Predictions of a model fitted to DFT for known or invented materials:

Crystal & Space group & Case & Functional & Remark & Donor level (0/+) above E$_{v}$ [eV] \\
\hline
Bi$_{2}$S$_{3}$ & C2/m, monoclinic & interstitial S (S$_{i}$) & ML-r2SCAN+rVV10 with HSE06 band edges & further charges may be stable & 0.70 \\
Sr2InPO6 & P21/c & La on Sr's site & ML-HSE & further charges may be stable & 4.17 \\
WMoSe$_{2}$S$_{2}$ & P$\bar{6}$m2, hexagonal & F incorporated on the S sublattice (F$_{S}$) & ML-HSE & further charges may be stable & 0.51 \\
Cd$_{5}$Zn$_{7}$Se$_{8}$S$_{4}$ & P1, triclinic & In incorporated on the Zn sublattice (In$_{Zn}$) & ML-HSE & further charges may be stable & 2.14 \\
Al$_{4}$AsP$_{3}$ & Pmc2$_{1}$, orthorhombic & As antisite on the Al site (As$_{Al}$) & ML-r2SCAN+rVV10 with HSE06 band edges & further charges may be stable & 1.23 \\
CsMg$_{3}$ZnP$_{3}$ & Pmm2, orthorhombic & C incorporated on the P sublattice (C$_{P}$) & ML-HSE & further charges may be stable & 0.13 \\
CaMg$_{2}$P$_{2}$ & P$\bar{3}$m1, trigonal & P monovacancy (V$_{P}$) & ML-DD-RSH-CAM & further charges may be stable & 2.23 \\
Cs$_{2}$Zn$_{2}$ZrSe$_{4}$S & C2/m, monoclinic & S antisite on the Se site (S$_{Se}$) & ML-r2SCAN with HSE06 band edges & further charges may be stable & 0.01 \\
GaN & P6$_{3}$mc, hexagonal & vanadium incorporated on the Ga sublattice & ML-DD-RSH-CAM & further charges may be stable & 2.05 \\
Si$_{2}$(CN$_{2}$)N$_{2}$ & Aea2, orthorhombic & Os incorporated on the N sublattice (Os$_{N}$) & ML-r2SCAN with HSE06 band edges & further charges may be stable & 2.24 \\
SrLaAgSe$_{2}$S & Cmcm, orthorhombic & Zr incorporated on the La sublattice (Zr$_{La}$) & ML-r2SCAN+rVV10 with HSE06 band edges & further charges may be stable & 1.82 \\
Ba$_{5}$InSe$_{6}$ & C2/m, monoclinic & Ge incorporated on the Se sublattice (Ge$_{Se}$) & ML-DD-RSH-CAM & further charges may be stable & 1.13 \\
Ba3(PO4)2 & P21/c & O vacancy & ML-DD-RSH-CAM & further charges may be stable & 4.40 \\
Ra3BiN & Pm-3m & Bi vacancy & ML-HSE & further charges may be stable & 0.71 \\
TiO2 & P21/c & Zn on Ti's site & ML-r2SCAN with HSE06 band edges & further charges may be stable & 0.56 \\
B$_{6}$O & R$\bar{3}$m, rhombohedral & H incorporated on the O sublattice (H$_{O}$) & ML-HSE & further charges may be stable & 1.66 \\
Cu$_{3}$NbSe$_{2}$S$_{2}$ & Cmm2, orthorhombic & Mg incorporated on the Cu sublattice (Mg$_{Cu}$) & ML-r2SCAN with HSE06 band edges & further charges may be stable & 1.62 \\
Ba$_{6}$SiGe$_{2}$ & I$\bar{4}$3m, cubic & interstitial Si (Si$_{i}$) & ML-HSE & further charges may be stable & 0.32 \\
MgTa$_{2}$O$_{6}$ & C2/c, monoclinic & Cl incorporated on the O sublattice (Cl$_{O}$) & ML-r2SCAN with HSE06 band edges & further charges may be stable & 4.48 \\
Ge(TeO$_{3}$)$_{2}$ & P2$_{1}$/c, monoclinic & C incorporated on the O sublattice (C$_{O}$) & ML-r2SCAN with HSE06 band edges & further charges may be stable & 2.88 \\
InAl2N3 & Cc & N on In's site & ML-r2SCAN with HSE06 band edges & further charges may be stable & 1.78 \\
Be2GeSiAs4 & I-4 & Al on Be's site & ML-HSE & further charges may be stable & 1.24 \\
TiTeO4 & P-1 & N on O's site & ML-r2SCAN with HSE06 band edges & further charges may be stable & 0.94 \\
Lu$_{5}$GaTe$_{9}$ & P$\bar{1}$, triclinic & Zr incorporated on the Lu sublattice (Zr$_{Lu}$) & ML-HSE & further charges may be stable & 0.91 \\